Crystal  Symmetry  System  Functional  Remark  Result
Ti6Pt  P31m  -  ML-DFT (r2SCAN)  -  predicted band-gap energy 0.00 eV
junction between AlxGa1−xAs (x = 0.875) and AlAs0.8125P0.125Sb0.0625, (001) orientation, at the in-plane lattice constant of InAs  -  -  ML-HSE06 + SOC  this method failed a lab check  electron barrier from the first layer into the second layer -0.08 eV
MgTiO3  R3c  -  ML-DFT (r2SCAN)  -  formation energy from the elements -3.24 eV per atom
MnCsS  Pnma  Cs monovacancy (V(Cs))  ML-hybrid DFT (HSE06)  further charges may be stable  (-1/0) charge transition level above the VBM 0.48 eV